glassy SiAlO$_{x}$N$_{y}$ (Si:Al = 78:22, O:N = 82:18) / ML-r²SCAN (remark: a learned potential made the glass) / DC dielectric constant: 5.31
glassy Y$_{0.45}$Si$_{0.32}$B$_{0.23}$O$_{1.66}$ / ML-r²SCAN (remark: a learned potential made the glass) / DC dielectric constant: 10.3